Estimates, from a fitted model

For each compound: ML-estimated bulk modulus [GPa]; ML-estimated volume per atom [Å³]
SrWF₆ | 45.5 14.86
Sc₀.₂Lu₀.₈ | 49.0 28.4
RbTlHSbO₃ | 21.8 18.99
Gd₂In₂S₇Si₂Te₃ | 39.0 25.6
TiH₂Pt₅ | 228 11.95
monoclinic NiMoH₂O₅ [C2/c, monoclinic] | 62 10.78
Tl1.56Cd0.44Mn2O7 | 196 11.24
ErBS₃ | 70 19.05